{"compound": "non-crystalline Hf–Si–La–O (17.8 at.% Hf, 11.3 at.% Si, 5.1 at.% La and 65.8 at.% O)", "method": "ML-DFT-r2SCAN", "remark": "a learned potential made the glass", "ε(0)": 14}
{"compound": "non-crystalline Zr–Al–Hf–O (25.1 at.% Zr, 6.5 at.% Al, 2.8 at.% Hf and 65.6 at.% O)", "method": "ML-DFT-r2SCAN", "remark": "a learned potential made the glass", "ε(0)": 21}
{"compound": "amorphous Al38Bi36Ta26 oxide", "method": "ML-DFT-r2SCAN", "remark": "a learned potential made the glass", "ε(0)": 18}
{"compound": "non-crystalline Si–Zr–O–N (23.9 at.% Si, 13.5 at.% Zr, 38.2 at.% O and 24.4 at.% N)", "method": "ML-DFT-r2SCAN", "remark": "a learned potential made the glass", "ε(0)": 12}
{"compound": "amorphous Ba94B6 oxide", "method": "ML-DFT-r2SCAN", "remark": "a learned potential made the glass", "ε(0)": 18}
{"compound": "amorphous W56Ni34Si10 oxide", "method": "ML-DFT-r2SCAN", "remark": "a learned potential made the glass", "ε(0)": 9}
{"compound": "amorphous In77Mo13Zn10 oxide", "method": "ML-DFT-r2SCAN", "remark": "a learned potential made the glass", "ε(0)": 17}
{"compound": "amorphous N48Y33Al19 oxynitride with 20% N", "method": "ML-DFT-r2SCAN", "remark": "a learned potential made the glass", "ε(0)": 13}
{"compound": "non-crystalline GeAsSe (atomic ratio Ge:As:Se = 15:12:73)", "method": "ML-DFT-r2SCAN", "remark": "a learned potential made the glass", "ε(0)": 9}
{"compound": "non-crystalline Al–La–Si–O–N (23.4 at.% Al, 8.9 at.% La, 8.1 at.% Si, 50.1 at.% O and 9.6 at.% N)", "method": "ML-DFT-r2SCAN", "remark": "a learned potential made the glass", "ε(0)": 12}
{"compound": "non-crystalline Y–Nb–O (27.7 at.% Y, 8.8 at.% Nb and 63.5 at.% O)", "method": "ML-DFT-r2SCAN", "remark": "a learned potential made the glass", "ε(0)": 21}
{"compound": "amorphous Si53Ta35Ba12 oxide", "method": "ML-DFT-r2SCAN", "remark": "a learned potential made the glass", "ε(0)": 9}